Estimates, from a fitted model

Columns: ML-estimated electrical resistivity [μΩ cm]; ML-estimated bulk modulus [GPa]; ML-estimated enthalpy of formation [eV/at.]
Ag5Pt3 = 4.7 166 -0.03
CeCu3Ir (Cmcm) = 58 118 -0.32
CeTiSb3 (Pbcm) = 110 73 -0.86
Zr0.9Hf0.1N0.964 = 17 234 -1.93
CeCdZn2 (Fm-3m) = 38 65 -0.34
Pd0.03Ti2.97Pt = 80 164 -0.66
Zr2Te2P = 80 41.8 -1.28
As0.99Cu1.11Mn0.27Rh0.63 = 120 122 -0.28
SiAu3 = 26 135 -0.03
Li2CaMo2N2 (I4_1/amd) = 110 106 -0.60
Ni4Au = 9 181 0.00
Sr2Ga8Se = 37 55 -0.55
Ta5Se4 (I4/m) = 220 105 -0.67
CsEr15Ge4Se9 = 78 70 -1.61
NbFeP = 160 226 -0.85
Nd2ZnCu2 = 90 60 -0.29